These calculated values have been blurred a little, so none is exact

o-HfO2 in Pca21, vacancy of Hf next to interstitial H by approximate HSE06 (remark: the host may rearrange around v_Hf–H_i(0)) -> ε(0/-1) referenced to the valence band edge 1.09 eV
quartz (SiO2) in P3221, complex of substitutional As on the Si sublattice and P on the Si site by approximate HSE06 (remark: the host may rearrange around As_Si–P_Si(0)) -> +2/0 level, VBM-referenced 2.43 eV